Machine-learning estimates, not calculations

formula  method  remark  work of separation [J/m²]
Pm3̄m CuAu₃ (100)/Pm3̄m BaMoO₃ (111)  ML-estimated r2SCAN+rVV10  -  2.67
Fm3̄m Co₂FeSi (111)/4H SiC (101̄0)  ML-estimated r2SCAN+rVV10  this method failed a lab check: work of separation  4